Rough figures, taken from calculations and perturbed at random.

Approximate DFT (r2SCAN) | the H-Ta pair (H_i–Ta_Hf) in ordered Hf0.5Zr0.5O2 (Pc, ordered alloy phase) (remark: some electrons of Ta_Hf–H_i(-3) may be the host's own; some electrons of Ta_Hf–H_i(-5) may be the host's own; Ta_Hf–H_i(-5) may not be converged) | (-3/-5) CTL above the VBM | 4.5 eV
For the F-F pair (F_i–F_i) in calcium difluoride (Fm-3m), we find the approximate DFT (r2SCAN) (0/-1) CTL above the VBM to be about 1.3 eV.
Next is the vacancy-O pair (VCa–OF) in calcium difluoride (Fm-3m) (remark: the host may rearrange around O_F–v_Ca(-1); O_F–v_Ca can rearrange into a lower defect), where approximate DFT (r2SCAN) puts the (-1/-2) CTL above the VBM at about 3.06 eV.
Question: For the Ca-Be pair (CaAl–BeAl) in wurtzite aluminium nitride (P63mc) (remark: the host may rearrange around Be_Al–Ca_Al(+1)), what is the (+1/0) CTL above the VBM in approximate DFT (r2SCAN)? Answer: 0.0 eV.
Question: For the Li-In pair (Li_i–In_Hf) in m-hafnium(IV) oxide (remark: some electrons of In_Hf–Li_i(-2) may be the host's own), what is the (0/-2) CTL above the VBM in approximate hybrid DFT (HSE06)? Answer: about 5.55 eV.
Density functional theory with approximate PBE0 puts the (+1/0) CTL above the VBM for C on Si's site next to N on O's site in α-quartz SiO2 (P3221) (remark: the host may rearrange around C_Si–N_O(+1)) at about 2.11 eV.
The approximate PBE0 value of the (+4/+1) CTL above the VBM for the vacancy-S pair (VZn–SO) in wurtzite zinc monoxide (P63mc) (remark: S_O–v_Zn(+4) can rearrange into a lower defect; S_O–v_Zn(+4) may not be converged; S_O–v_Zn can rearrange into a lower defect) is 0.82 eV.
If approximate PBE0 is used for the F-Al pair (FO–AlY) in bixbyite yttrium sesquioxide, the resulting (+2/+1) CTL above the VBM is about 0.66 eV.
Density functional theory with approximate hybrid DFT (HSE06) puts the (+2/+1) CTL above the VBM for the Si-O pair (SiB–ON) in h-boron nitride at about 2.15 eV.
